Surrogate-model predictions

## ZrGe(110) (Pnma) grown on BaO2(001) (I4/mmm)
ML-predicted r2SCAN+rVV10 results
remark: this method failed a lab check: work of separation
work of separation: 1.08 J/m²

## MgAu(110) (Pm-3m) grown on La2SiO5(010) (P21/c)
ML-predicted r2SCAN+rVV10 results
remark: this method failed a lab check: work of separation
work of separation: 0.91 J/m²

## Er(10-10) (P63/mmc) grown on TbMg(110) (Pm-3m)
ML-predicted r2SCAN+rVV10 results
work of separation: 1.97 J/m²

## FeNi3(111) (Pm-3m) grown on Y5Ge3(0001) (P63/mcm)
ML-predicted r2SCAN+rVV10 results
work of separation: 2.89 J/m²

## YMg(100) (Pm-3m) grown on YSi2(001) (I41/amd)
ML-predicted r2SCAN+rVV10 results
work of separation: 2.8 J/m²

## Li3TaO4(001) (C2/c) grown on PbSe(100) (Fm-3m)
ML-predicted r2SCAN+rVV10 results
work of separation: 0.58 J/m²

## CoPt(101) (P4/mmm) grown on Hf3Si2(100) (P4/mbm)
ML-predicted r2SCAN+rVV10 results
work of separation: 3.98 J/m²

## Cmcm CrB(010) on Fm-3m ZrN(100)
ML-predicted r2SCAN+rVV10 results
work of separation: 2.95 J/m²

## LaBO3(101) (Pnma) grown on BaBr2(100) (Pnma)
ML-predicted r2SCAN+rVV10 results
work of separation: 0.8 J/m²

## NbAs(103) (I41md) grown on Co2FeSi(110) (Fm-3m)
ML-predicted r2SCAN+rVV10 results
work of separation: 2.84 J/m²

## PdCoO2(0001) (R-3m) grown on Ni3B(010) (Pnma)
ML-predicted r2SCAN+rVV10 results
work of separation: 4.78 J/m²

## SrSn(010) (Cmcm) grown on TiRu(111) (Pm-3m)
ML-predicted r2SCAN+rVV10 results
work of separation: 2.01 J/m²

## W2C(101)–Fe(110) interface
ML-predicted r2SCAN+rVV10 results
remark: this method has passed no lab check, and failed one on pairs that react
work of separation: 4.69 J/m²

## Cmcm ScGe(001) on I-42m Cu2HgGeS4(110)
ML-predicted r2SCAN+rVV10 results
remark: this method failed a lab check: work of separation
work of separation: 1.89 J/m²

## Immm Ti3B4(001) on P-4m2 InGaAs2(100) [zincblende (110)]
ML-predicted r2SCAN+rVV10 results
remark: this method failed a lab check: work of separation
work of separation: 2.2 J/m²

## NbB(111)–Fe(110) interface
ML-predicted r2SCAN+rVV10 results
remark: this method has passed no lab check, and failed one on pairs that react
work of separation: 4.55 J/m²

## Al(001) on Mo-ended Mo3Si(110) (A15 structure)
ML-predicted r2SCAN+rVV10 results
remark: this method has passed no lab check, and failed one on pairs that react
work of separation: 4.43 J/m²

## AgLaOS(001) (P4/nmm) grown on SrHfO3(010) (Pnma)
ML-predicted r2SCAN+rVV10 results
work of separation: 1.44 J/m²

## Pmmn Cu3Al(001) on P63/mmc Re(10-11)
ML-predicted r2SCAN+rVV10 results
work of separation: 4.3 J/m²

## Re(10-11) (P63/mmc) grown on V2AlC(0001) (P63/mmc)
ML-predicted r2SCAN+rVV10 results
work of separation: 6.42 J/m²

## NbO(100) (Pm-3m) grown on TbHg(100) (Pm-3m)
ML-predicted r2SCAN+rVV10 results
work of separation: 2.85 J/m²

## Al(111) (Fm-3m) grown on ZrRu(111) (Pm-3m)
ML-predicted r2SCAN+rVV10 results
work of separation: 4.52 J/m²

## Y3TaO7(100) (C2221) grown on CuGaS2(110) (I-42d)
ML-predicted r2SCAN+rVV10 results
work of separation: 0.95 J/m²

## P6422 TaSi2(0001) on I4mm Pb2ZrTiO6(110) [perovskite (100)]
ML-predicted r2SCAN+rVV10 results
remark: this method failed a lab check: work of separation
work of separation: 1.77 J/m²